Surrogate-model predictions

cubic SrZrO3(110) on cubic Y2Ti2O7(110) was studied in estimated r2SCAN+rVV10, where its work of separation (WoS) equals 1.56 J/m2.
orthorhombic Ag3PSe4(110) on monoclinic Ag2ZnSiO4(010) was studied in estimated r2SCAN+rVV10, where its work of separation (WoS) equals 0.7 J/m2.
Within estimated r2SCAN+rVV10, orthorhombic Cu2CdGeS4(010) on hexagonal ZnS(10-10) is found to have a work of separation (WoS) of 0.56 J/m2.
cubic PdSb2(100) on hexagonal CuS(0001) was studied in estimated r2SCAN+rVV10, where its work of separation (WoS) equals 0.97 J/m2.
trigonal Ta2C(0001) on hexagonal MoS2(0001) was studied in estimated r2SCAN+rVV10 (remark: this method failed a lab check: work of separation), where its work of separation (WoS) equals 2.29 J/m2.
Within estimated r2SCAN+rVV10, tetragonal PbF4(001) on cubic RbBr(100) is found to have a work of separation (WoS) of 0.33 J/m2.
Within estimated r2SCAN+rVV10, Cmcm YGe(111) on P63/mmc Tb(10-11) is found to have a work of separation (WoS) of 2.06 J/m2.
Within estimated r2SCAN+rVV10, I-4 Ni3P(110) on R-3m SrNiF6(11-20) (remark: this method failed a lab check: work of separation) is found to have a work of separation (WoS) of 1.57 J/m2.
cubic Na2O(110) on hexagonal SrAgP(10-10) was studied in estimated r2SCAN+rVV10, where its work of separation (WoS) equals 0.66 J/m2.
Within estimated r2SCAN+rVV10, cubic ScPt(111) on orthorhombic V2MoO8(010) (remark: this method failed a lab check: work of separation) is found to have a work of separation (WoS) of 4.31 J/m2.
Within estimated r2SCAN+rVV10, a Ba(110)/NiSi(111) (MnP type) stack (remark: this method has passed no lab check, and failed one on pairs that react) is found to have an interfacial cleavage energy of 2.11 J/m2.
Within estimated r2SCAN+rVV10, orthorhombic PtGe2(010) on cubic RbI(100) (remark: this method failed a lab check: work of separation) is found to have a work of separation (WoS) of 0.3 J/m2.
tetragonal MoSi2(101) on cubic InSb(110) was studied in estimated r2SCAN+rVV10 (remark: this method failed a lab check: work of separation), where its work of separation (WoS) equals 1.16 J/m2.
cubic Th(111) on tetragonal Pt2Si(112) was studied in estimated r2SCAN+rVV10, where its work of separation (WoS) equals 3.99 J/m2.
rhombohedral Bi2Te3(0001) on cubic SrSe(100) was studied in estimated r2SCAN+rVV10, where its work of separation (WoS) equals 0.3 J/m2.
Within estimated r2SCAN+rVV10, cubic TiRe(100) on rhombohedral Bi2Te2S(0001) (remark: this method failed a lab check: work of separation) is found to have a work of separation (WoS) of 2.04 J/m2.
cubic YPt2(100) on cubic Ir3Ge7(100) was studied in estimated r2SCAN+rVV10, where its work of separation (WoS) equals 2.63 J/m2.
Within estimated r2SCAN+rVV10, cubic ZrIr3(100) on cubic Co(100) is found to have a work of separation (WoS) of 4.92 J/m2.
Within estimated r2SCAN+rVV10, cubic FeRh(110) on orthorhombic Te2SO7(110) (remark: this method failed a lab check: work of separation) is found to have a work of separation (WoS) of 1.76 J/m2.
Within estimated r2SCAN+rVV10, orthorhombic CsPbBr3(010) on cubic NaCl(110) is found to have a work of separation (WoS) of 0.43 J/m2.
trigonal Sm2O2S(0001) on rhombohedral RbErO2(0001) was studied in estimated r2SCAN+rVV10, where its work of separation (WoS) equals 0.11 J/m2.
triclinic Ca2V2O7(001) on hexagonal WSe2(0001) was studied in estimated r2SCAN+rVV10, where its work of separation (WoS) equals 0.33 J/m2.
Within estimated r2SCAN+rVV10, orthorhombic NdScO3(101) on orthorhombic CsPbBr3(010) is found to have a work of separation (WoS) of 1.07 J/m2.
Within estimated r2SCAN+rVV10, orthorhombic Ag3Sn(100) on rhombohedral B6P(01-12) (remark: this method failed a lab check: work of separation) is found to have a work of separation (WoS) of 2.13 J/m2.
Within estimated r2SCAN+rVV10, a Mg(0001)/B-terminated HfB2(0001) (aluminium diboride type) stack (remark: this method has passed no lab check, and failed one on pairs that react) is found to have an interfacial cleavage energy of 3.73 J/m2.
Within estimated r2SCAN+rVV10, a Ga(010)/Ta2C(0001) (anti-CdI2 type) stack (remark: this method has passed no lab check, and failed one on pairs that react) is found to have an interfacial cleavage energy of 3.87 J/m2.
Within estimated r2SCAN+rVV10, rhombohedral KHoS2(10-14) on cubic GaAs(110) is found to have a work of separation (WoS) of 0.54 J/m2.
Within estimated r2SCAN+rVV10, cubic Cu(111) on cubic Ba3SnO(111) is found to have a work of separation (WoS) of 1.93 J/m2.
Within estimated r2SCAN+rVV10, tetragonal FePt(001) on hexagonal YB2(11-20) is found to have a work of separation (WoS) of 3.58 J/m2.
Within estimated r2SCAN+rVV10, rhombohedral PtCoO2(11-20) on hexagonal Mg(0001) is found to have a work of separation (WoS) of 2.76 J/m2.
Within estimated r2SCAN+rVV10, orthorhombic V6Si5(110) on orthorhombic Li2PdO2(001) (remark: this method failed a lab check: work of separation) is found to have a work of separation (WoS) of 1.18 J/m2.
Within estimated r2SCAN+rVV10, trigonal ZrTe2(0001) on tetragonal InPS4(100) (remark: this method failed a lab check: work of separation) is found to have a work of separation (WoS) of 0.17 J/m2.